Estimated by a model fitted to DFT

ML-r2SCAN+rVV10 gives NbAs(001) (I4_1md) on CaIn2P2(0001) (P6_3/mmc) (remark: this method failed a lab check: work of separation) a work of separation of 2.9 J/m^2.
ML-r2SCAN+rVV10 gives Ti(0001) (P6_3/mmc) on NdMg2(111) (Fd-3m) a work of separation of 2.7 J/m^2.
ML-r2SCAN+rVV10 gives Ba2NF(10-14) (R-3m) on LiH(100) (Fm-3m) a work of separation of 0.5 J/m^2.
ML-r2SCAN+rVV10 predicts that PrHg(111) (Pm-3m) on Ti5Se4(100) (I4/m) has a work of separation of 1.4 J/m^2.
ML-r2SCAN+rVV10 predicts that Ta2C(01-11) (P-3m1) on KAgO(101) (I4/mmm) (remark: this method failed a lab check: work of separation) has a work of separation of 1.9 J/m^2.
ML-r2SCAN+rVV10 predicts that Pd(100) (Fm-3m) on Ti2InN(10-10) (P6_3/mmc) has a work of separation of 3.1 J/m^2.
ML-r2SCAN+rVV10 gives Rb2O(110) (Fm-3m) on Y6WO12(01-12) (R-3) a work of separation of 1.6 J/m^2.
ML-r2SCAN+rVV10 gives Mo3B2(201) (P4/mbm) on AlInAs2(100) (P-4m2) [zincblende (110)] (remark: this method failed a lab check: work of separation) a work of separation of 2.2 J/m^2.
ML-r2SCAN+rVV10 gives Fm-3m CoSi2(111) on I4/mcm TiSb2(110) a work of separation of 2 J/m^2.
ML-r2SCAN+rVV10 gives Imma BaAg2(011) on P-62m CaP(10-10) (remark: this method failed a lab check: work of separation) a work of separation of 1.1 J/m^2.
ML-r2SCAN+rVV10 gives HfSi2(001) (Cmcm) on Fe2O3(01-12) (R-3c) (remark: this method failed a lab check: work of separation) a work of separation of 2.1 J/m^2.
ML-r2SCAN+rVV10 gives Pm-3m TlCl(100) on Fm-3m NaCl(110) a work of separation of 0.2 J/m^2.
ML-r2SCAN+rVV10 gives V3B4(110) (Immm) on CaSe(100) (Fm-3m) (remark: this method failed a lab check: work of separation) a work of separation of 1 J/m^2.
ML-r2SCAN+rVV10 predicts that GeS(100) (Pnma) on ZnAl2Te4(100) (I-4) has a work of separation of 0.2 J/m^2.
ML-r2SCAN+rVV10 predicts that TiB(210) (Pnma) on YCo5(11-21) (P6/mmm) has a work of separation of 4.4 J/m^2.
ML-r2SCAN+rVV10 gives CuPd(110) on TiSi2(111) (C49 structure) (remark: this method has passed no lab check, and failed one on pairs that react) a work of separation of 3.5 J/m^2.
ML-r2SCAN+rVV10 gives IrGe(101) (Pnma) on CdSe(10-10) (P6_3mc) (remark: this method failed a lab check: work of separation) a work of separation of 1.5 J/m^2.
ML-r2SCAN+rVV10 predicts that ZrN(100) (Fm-3m) on Cr3Si(110) (Pm-3n) has a work of separation of 3.7 J/m^2.
ML-r2SCAN+rVV10 predicts that TiAl3(001) (I4/mmm) on LaRh(001) (Cmcm) has a work of separation of 3.1 J/m^2.
ML-r2SCAN+rVV10 gives ZrIr3(111) (Pm-3m) on AlPO4(0001) (P3_121) (remark: this method failed a lab check: work of separation) a work of separation of 1.8 J/m^2.
ML-r2SCAN+rVV10 gives Fm-3m Ca(100) on R-3m NaYS2(10-14) (remark: this method failed a lab check: work of separation) a work of separation of 1 J/m^2.
ML-r2SCAN+rVV10 predicts that Zr3O(10-11) (R-3c) on SrPd5(10-10) (P6/mmm) has a work of separation of 4.8 J/m^2.
ML-r2SCAN+rVV10 predicts that R32 Ni3S2(10-11) on P63/mmc Hf3Al3C5(0001) has a work of separation of 2.5 J/m^2.
ML-r2SCAN+rVV10 gives Pnma Ni2Ge(101) on Fm-3m Co2FeSi(110) a work of separation of 3.7 J/m^2.
ML-r2SCAN+rVV10 gives SmRh(100) (Pm-3m) on Co2MnSi(111) (Fm-3m) a work of separation of 4.3 J/m^2.
ML-r2SCAN+rVV10 gives P63/mmc BN(0001) on Fm-3m PbS(111) a work of separation of 0.2 J/m^2.
ML-r2SCAN+rVV10 predicts that MoP(10-11) (P-6m2) on ZrSiO4(100) (I4_1/amd) (remark: this method failed a lab check: work of separation) has a work of separation of 1.1 J/m^2.
ML-r2SCAN+rVV10 gives Mo3Ge(100) (Pm-3n) on ScN(100) (Fm-3m) (remark: this method failed a lab check: work of separation) a work of separation of 2 J/m^2.
ML-r2SCAN+rVV10 gives CoSi2(111) (Fm-3m) on VIr3(100) (Pm-3m) a work of separation of 4.8 J/m^2.
ML-r2SCAN+rVV10 gives Pd(110) (Fm-3m) on TaS3(10-2) (P2_1/m) a work of separation of 1.6 J/m^2.
ML-r2SCAN+rVV10 predicts that PdTe(10-10) (P6_3/mmc) on Rb2SnCl6(110) (Fm-3m) (remark: this method failed a lab check: work of separation) has a work of separation of 0.2 J/m^2.
ML-r2SCAN+rVV10 gives Pd2B(101) (Pnnm) on MoO2(101) (P4_2/mnm) a work of separation of 2.1 J/m^2.